Rough figures, taken from calculations and perturbed at random.

The E_seg (from bulk Ge) obtained with approximate r2SCAN for Sb substituting for Ge at the interface between GaAs and the Ge(001) substrate (incorporated dose: 0.78x10^14 at/cm2) is about -0.06 eV.
The predicted segregation energy from bulk Al0.5Ga0.5As for Mn substituting for Al or Ga at the Al0.5Ga0.5As/GaAs(001) interface (incorporated dose: 1.56x10^14 at/cm2), using approximate r2SCAN, is -0.04 eV.
Result for substitutional Tl on Ge or Si sites at the Ge/Si(110) interface (incorporated dose: 1.59x10^14 at/cm2), approximate r2SCAN level, E_seg (from bulk Ge): about 0.0 eV.
For Mn in place of Ga or In at the interface of In0.25Ga0.75As on GaAs(001) (1.56×10¹⁴ per cm²), the segregation energy from bulk GaAs at the approximate HSE06 level of theory is about -0.21 eV.
According to approximate r2SCAN, the segregation energy from bulk In0.5Ga0.5As for the In0.5Ga0.5As/InP(001) heterojunction with an interfacial H interstitial (incorporated dose: 1.43x10^14 at/cm2) equals about 0.10 eV.
Result for Zn substituting for Al or Ga at the AlAs/GaAs(001) interface (incorporated dose: 0.78x10^14 at/cm2), approximate r2SCAN level, segregation energy from bulk AlAs: -0.2 eV.
With the approximate r2SCAN functional, the segregation energy from bulk In0.5Ga0.5As for Bi in place of As at the interface of In0.5Al0.5As on In0.5Ga0.5As(001) (1.44×10¹⁴ per cm²) works out to about 0.0 eV.
Turning to substitutional Si on the Ga site at the InAs/GaSb(001) interface (incorporated dose: 1.33x10^14 at/cm2), the approximate HSE06 segregation energy from bulk GaSb amounts to about -0.08 eV.
